Machine-learning estimates for possibly hypothetical materials (not simulated directly)

Compound, Space group, Case, Method, Remark, Result
Rb2Ca3H5I7O3, P63mc, -, ML-r2SCAN+rVV10, -, modulus of rigidity 7.8 GPa
Ga2InAsS3, I-4m2, -, ML-DFT-r2SCAN, -, compression modulus 45.5 GPa
UGaSi, Pnma, -, ML-DFT-r2SCAN, -, predicted band gap 0.00 eV
RbZn4As2P, P4/mmm, -, ML-DFT-r2SCAN, -, total (electronic + ionic) dielectric constant 23.0
Ba2AuGa3Pt4, P-4m2, "Au–Ga antisite pair, charge: 0", ML-DFT-r2SCAN, -, energy cost of swapping two nearby atoms -0.02 eV
a-As17Ga6S68Si9, -, -, an ML model of a learned potential, -, ρ 2.45 g/cm^3
SnGa14Al, Amm2, -, ML-DFT-r2SCAN, -, predicted band gap 0.00 eV
a-As34Ge38Te28, -, -, ML-r2SCAN+rVV10, a learned potential made the glass, ρ 5.26 g/cm^3